However they are worded, all statements below give machine-learned estimates of the named method's results, not calculations or measurements. Some random noise has been added.

ML-estimated r2SCAN meta-GGA puts the interface segregation energy (referenced to the dopant inside the semiconductor, negative if the best interface site attracts it) for one N atom in an interstitial position at the buried interface of ScPt3-covered Si(001) (remark: an idealized interface) at -2.0 eV.
In this work, the dopant segregation energy for a single Pt interstitial at the junction of Tl and Si(001) (remark: an idealized interface) at the ML-estimated r2SCAN meta-GGA level is -2.4 eV.
Within the ML-estimated r²SCAN+rVV10 approximation, the relaxed separation energy per unit area for the Co(0001)/ZrO2(001) (tetragonal zirconia type) interface with a sheet density of 3.9e14 S atoms per cm² (remark: this method failed a lab check: a work of adhesion's change between two substrates) takes the value 0.49 J m-2.
We consider the Pd interstitial bound to a monovacancy with three As substituted in its first shell in Si, for which the ML-estimated HSE06 hybrid DFT interstitial detachment energy (cost of moving the added interstitial far from the cluster, all species neutral) is 2.84 eV.
The ML-estimated r²SCAN+rVV10 functional places the relaxed separation energy per unit area for lithium niobate-type LiTaO3(11-20) coated with Cd(0001), with 6.2 atoms/nm² of F at the boundary (remark: this method failed a lab check: a work of adhesion's change between two substrates) at 1.4 J m-2.
The table lists the ML-estimated r²SCAN+rVV10 work of separation after relaxation for the Sn(100)/Mo-terminated cubic perovskite-type SrMoO3(001) interface after the addition of an amount of B equivalent to 0.20 ML (remark: this method has passed no lab check, and failed one on pairs that react) as 1.58 J m-2.
The ML-estimated r2SCAN meta-GGA prediction for the solute segregation energy (energy with the dopant at its preferred interface site less that with it in the semiconductor) of a single H interstitial located at the Si(110)/Ti3Rh5 (relaxed from COD 1523696) boundary (remark: an idealized interface) is about -1.2 eV.
For As on a host lattice site at the interface of PdIn on Ge(001) (remark: an idealized interface), the bulk-to-interface transfer energy (dopant energy at the best interface site minus that in the semiconductor) expected from ML-estimated r2SCAN meta-GGA is -0.81 eV.
In the ML-estimated r2SCAN meta-GGA description of the Pd(111)/anti-CdI2-type Ta2C(01-12) interface after the addition of N at 8.8 atoms per nm² (remark: not checked against measurements), the work of separation (relaxed separated slabs minus the joined interface, per unit area, with the impurity on its preferred side) is 1.12 J m-2.
ML-estimated r²SCAN+rVV10 puts the separation energy per unit area (after relaxation, impurity kept on the side that minimizes the energy) for the Pt(001)-on-Pd-terminated delafossite-type PdCoO2(0001) interface carrying 12.2 atoms of Ti per square nanometre (remark: this method has passed no lab check, and failed one on pairs that react) at 6.51 J m-2.
With exchange and correlation described by ML-estimated HSE06 hybrid DFT, the pairing energy for neutral pair from neutral constituents (positive means attraction) for interstitial B next to interstitial Fe in ZnTe (F-43m) is 3.0 eV.
The ML-estimated HSE06 hybrid DFT prediction for the complex binding energy (positive if bound) for neutral defects of Bi on O's site next to interstitial H in cubic Y2O3 (Ia-3) is 2.7 eV.
Density functional theory with ML-estimated r2SCAN meta-GGA puts the segregation energy (negative when the best interface site is more stable than a site inside the semiconductor) for Mg at a site normally held by Si placed at the Re2P-on-Si(001) interface (remark: an idealized interface) at -3.3 eV.
The ML-estimated r2SCAN meta-GGA interface segregation energy (lowest-energy interface site minus semiconductor bulk site) for Ru at an interstitial site at the buried interface of HfIr3 (relaxed from COD 1522740)-covered Si(111) (remark: an idealized interface) is about -2.1 eV.
The ML-estimated HSE06 hybrid DFT pairing energy for neutral defects (positive means attraction) for Fe on Ge's site next to O on Ge's site in diamond-cubic Ge (Fd-3m) is 1.8 eV.
The interstitial binding energy (relative to the existing neutral cluster and a distant neutral interstitial, positive if bound) for Hf at an interstitial site trapped by a vacant site bordered by four Al in substitutional positions in diamond cubic Si, according to ML-estimated HSE06 hybrid DFT, is about 1.6 eV.
ML-estimated HSE06 hybrid DFT puts the pair binding energy (positive if bound) for neutral pair from neutral constituents for a defect pair of a substitutional Zn dopant and a substitutional Mo dopant in diamond cubic elemental silicon at about 0.6 eV.
Note on C on a host lattice site at the buried interface of Gd5Si3 (relaxed from COD 1533596)-covered Si(111) (remark: an idealized interface): segregation energy per dopant atom with ML-estimated r2SCAN meta-GGA is about -0.30 eV.
